Calculated results with some random noise added

monoclinic HfO2 (P21/c), Sc on Hf's site next to Si on Hf's site
functional: approximate HSE
remark: some electrons of Sc_Hf–Si_Hf(-3) may be the host's own
(-2/-3) thermodynamic transition level below the conduction band edge: 0.35 eV